Estimates for ideal, clean interfaces

When P63/mmc CuS(0001) on P63/mmc Er(0001) is calculated with surrogate r2SCAN+rVV10, the work of separation is 5.3 J/m². We ran surrogate r2SCAN+rVV10 on Mo(110) on top of MoC(10−11) (remark: this method has passed no lab check, and failed one on pairs that react) and found that its work of separation is 4.53 J/m². We ran surrogate r2SCAN+rVV10 on Cmce Bi2TeO6(110) on P4/nmm BiOCl(001) and found that its work of separation is 0.37 J/m². When a hexagonal Ni3N(0001)/tetragonal LaOF(100) stack is calculated with surrogate r2SCAN+rVV10 (remark: this method failed a lab check: work of separation), the work of separation is 1.07 J/m². When a rhombohedral ZnCO3(10-14)/orthorhombic CrSBr(001) stack is calculated with surrogate r2SCAN+rVV10, the work of separation is 0.27 J/m². When a tetragonal Y2BiO2(001)/monoclinic Sr2Ru3O10(10-1) stack is calculated with surrogate r2SCAN+rVV10, the work of separation is 3.81 J/m². When a hexagonal PtSn(10-11)/cubic LaH2(110) stack is calculated with surrogate r2SCAN+rVV10, the work of separation is 2.29 J/m². When a NaTl-type LiGa(111)/tetragonal TaO2(110) stack is calculated with surrogate r2SCAN+rVV10, the work of separation is 1.23 J/m². We ran surrogate r2SCAN+rVV10 on a hexagonal NbN(10-10)/tetragonal BaHfN2(001) stack (remark: this method failed a lab check: work of separation) and found that its work of separation is 1.14 J/m². We ran surrogate r2SCAN+rVV10 on P63mc KSnAs(10-10) on F-43m CdS(100) and found that its work of separation is 0.68 J/m². We ran surrogate r2SCAN+rVV10 on Ta(110) on top of RuO2(101) (remark: this method has passed no lab check, and failed one on pairs that react) and found that its work of separation is 5.16 J/m². We ran surrogate r2SCAN+rVV10 on a fcc Al(100)/CsCl-type TmTl(100) stack and found that its work of separation is 2.34 J/m². When a delafossite PtCoO2(01-12)/tetragonal Cs2HgO2(110) stack is calculated with surrogate r2SCAN+rVV10 (remark: this method failed a lab check: work of separation), the work of separation is 0.84 J/m². We ran surrogate r2SCAN+rVV10 on a rhombohedral PdCoO2(01-12)/zinc-blende ZnTe(110) stack (remark: this method failed a lab check: work of separation) and found that its work of separation is 0.95 J/m². We ran surrogate r2SCAN+rVV10 on R-3c GaF3(0001) on P63/mmc WS2(0001) and found that its work of separation is 0.17 J/m². We ran surrogate r2SCAN+rVV10 on a cubic Cs2PtCl6(100)/cubic BaSe(100) stack and found that its work of separation is 0.18 J/m².